Compound, Symmetry, Case, Functional, Remark, Result
tetragonal Mg2Zn, "I4/mmm, no. 139", (310)-oriented surface, ML-DFT (r2SCAN), -, γ_surf 0.82 J/m^2
amorphous 87SnO2-13SiO2 (mol%), -, -, ML-r2SCAN+rVV10, a learned potential made the glass, energy of formation -1.86 eV per atom